# Properties predicted by machine learning for real and hypothetical materials (not calculations)

Within ML-DFT (r2SCAN), a film of Er on c-BN(001) is found to have an interface energy of 0.73 J/m2.